Predictions of a model fitted to DFT.

crystal  space group  system  method  remark  result
CuAu(101)/MgWO4(010)  -  -  ML-r2SCAN+rVV10  this method failed a lab check  work of separation 0.59 J/m²
MgBe3Se4  I-42m, No. 121  for T = 300 K  ML-r2SCAN  -  isotopically pure lattice thermal conductivity 29.3 W/(m K)